Estimates for ideal, clean interfaces

{"formula": "cubic Ge (111)/orthorhombic BaZnOS (011) stack", "xc": "ML-estimated r2SCAN+rVV10", "ideal work of separation (W_sep) [J/m2]": 0.99}
{"formula": "P4/mmm SrNb4O6(001) on Fm-3m ZrC(100)", "xc": "ML-estimated r2SCAN+rVV10", "ideal work of separation (W_sep) [J/m2]": 1.19}
{"formula": "cubic HfB12 (110)/L12 NbRh3 (110) stack", "xc": "ML-estimated r2SCAN+rVV10", "ideal work of separation (W_sep) [J/m2]": 5.12}
{"formula": "Zr (0001)–TiC (001) (rock salt structure) interface", "xc": "ML-estimated r2SCAN+rVV10", "remark": "this method has passed no lab check, and failed one on pairs that react", "separation work [J/m2]": 3.63}
{"formula": "rhombohedral Bi4Se3 (0001)/bcc Mo (111) stack", "xc": "ML-estimated r2SCAN+rVV10", "ideal work of separation (W_sep) [J/m2]": 2.15}
{"formula": "cubic Ir3Ge7 (110)/orthorhombic LaYO3 (001) stack", "xc": "ML-estimated r2SCAN+rVV10", "remark": "this method failed a lab check: work of separation", "ideal work of separation (W_sep) [J/m2]": 1.77}
{"formula": "CsCl-type ThTe (110)/tetragonal CuAu (110) stack", "xc": "ML-estimated r2SCAN+rVV10", "ideal work of separation (W_sep) [J/m2]": 2.21}
{"formula": "cubic Co2MnSi (110)/tetragonal CuInS2 (101) stack", "xc": "ML-estimated r2SCAN+rVV10", "remark": "this method failed a lab check: work of separation", "ideal work of separation (W_sep) [J/m2]": 1.71}
{"formula": "P-31c Ti3O(10-10) on I4/mmm WSi2(110)", "xc": "ML-estimated r2SCAN+rVV10", "ideal work of separation (W_sep) [J/m2]": 3.7}
{"formula": "Pm-3m ScPd3(111) on P63/mmc Ti2InN(0001)", "xc": "ML-estimated r2SCAN+rVV10", "ideal work of separation (W_sep) [J/m2]": 4.32}
{"formula": "cubic CsBr (100)/orthorhombic SrHfO3 (010) stack", "xc": "ML-estimated r2SCAN+rVV10", "ideal work of separation (W_sep) [J/m2]": 0.4}
{"formula": "La(111) on Li3PO4(110) (lithiophosphate structure)", "xc": "ML-estimated r2SCAN+rVV10", "remark": "this method failed a lab check: a work of adhesion's change between two substrates", "separation work [J/m2]": 0.71}
{"formula": "orthorhombic VB (010)/L12 VRh3 (100) stack", "xc": "ML-estimated r2SCAN+rVV10", "ideal work of separation (W_sep) [J/m2]": 5.89}
{"formula": "cubic LuMg (100)/cubic LiCl (100) stack", "xc": "ML-estimated r2SCAN+rVV10", "remark": "this method failed a lab check: work of separation", "ideal work of separation (W_sep) [J/m2]": 0.87}
{"formula": "monoclinic NbSb2 (20-1)/cubic SrHg (111) stack", "xc": "ML-estimated r2SCAN+rVV10", "ideal work of separation (W_sep) [J/m2]": 1.42}
{"formula": "P-6m2 NbN(10-10) on R-3 La4Ti3O12(0001)", "xc": "ML-estimated r2SCAN+rVV10", "remark": "this method failed a lab check: work of separation", "ideal work of separation (W_sep) [J/m2]": 0.77}
{"formula": "orthorhombic Fe3C (010)/hexagonal Ti2AlC (0001) stack", "xc": "ML-estimated r2SCAN+rVV10", "ideal work of separation (W_sep) [J/m2]": 4.36}
{"formula": "hexagonal Ti2GaC (10-10)/orthorhombic BaPd (010) stack", "xc": "ML-estimated r2SCAN+rVV10", "ideal work of separation (W_sep) [J/m2]": 1.27}
{"formula": "Ir (111)–YAlO3 (001) (orthorhombic perovskite structure) interface", "xc": "ML-estimated r2SCAN+rVV10", "remark": "this method failed a lab check: a work of adhesion's change between two substrates", "separation work [J/m2]": 1.59}
{"formula": "P63/mmc Cr2AlC(10-10) on P63/mmc V2GaC(10-10)", "xc": "ML-estimated r2SCAN+rVV10", "ideal work of separation (W_sep) [J/m2]": 4.9}
{"formula": "R-3m KLaTe2(10-11) on I4/mmm Ca4As2O(101)", "xc": "ML-estimated r2SCAN+rVV10", "ideal work of separation (W_sep) [J/m2]": 1.08}
{"formula": "hexagonal Ru (10-11)/orthorhombic SrN6 (113) stack", "xc": "ML-estimated r2SCAN+rVV10", "remark": "this method failed a lab check: work of separation", "ideal work of separation (W_sep) [J/m2]": 1.13}
{"formula": "trigonal Ta2C (10-10)/rhombohedral PdCoO2 (0001) stack", "xc": "ML-estimated r2SCAN+rVV10", "ideal work of separation (W_sep) [J/m2]": 6.61}
{"formula": "P63/mmc Lu(0001) on Pnma SnSe(100)", "xc": "ML-estimated r2SCAN+rVV10", "remark": "this method failed a lab check: work of separation", "ideal work of separation (W_sep) [J/m2]": 2.01}
{"formula": "cubic ScN (100)/rock-salt LiF (100) stack", "xc": "ML-estimated r2SCAN+rVV10", "ideal work of separation (W_sep) [J/m2]": 0.46}
{"formula": "cubic Pd3Sn (111)/rhombohedral Sb2TeSe2 (0001) stack", "xc": "ML-estimated r2SCAN+rVV10", "remark": "this method failed a lab check: work of separation", "ideal work of separation (W_sep) [J/m2]": 0.87}
{"formula": "Pnnm CrB4(101) on Fd-3m C(100)", "xc": "ML-estimated r2SCAN+rVV10", "remark": "this method failed a lab check: work of separation", "ideal work of separation (W_sep) [J/m2]": 5.77}
{"formula": "Fm-3m TiN(100) on Cmc21 BaZnF4(110)", "xc": "ML-estimated r2SCAN+rVV10", "remark": "this method failed a lab check: work of separation", "ideal work of separation (W_sep) [J/m2]": 0.95}
{"formula": "Im-3m Ir3Ge7(110) on P-4m2 InGaSb2(100) [zincblende (110)]", "xc": "ML-estimated r2SCAN+rVV10", "remark": "this method failed a lab check: work of separation", "ideal work of separation (W_sep) [J/m2]": 1.44}
{"formula": "monoclinic CoGe (001)/hexagonal Ta2AlC (0001) stack", "xc": "ML-estimated r2SCAN+rVV10", "ideal work of separation (W_sep) [J/m2]": 4.56}
{"formula": "orthorhombic Pt2Ge3 (001)/orthorhombic Y3GaO6 (110) stack", "xc": "ML-estimated r2SCAN+rVV10", "remark": "this method failed a lab check: work of separation", "ideal work of separation (W_sep) [J/m2]": 1.22}
{"formula": "Ba (110)–Al2SiO5 (001) (andalusite structure) interface", "xc": "ML-estimated r2SCAN+rVV10", "remark": "this method failed a lab check: a work of adhesion's change between two substrates", "separation work [J/m2]": 1.43}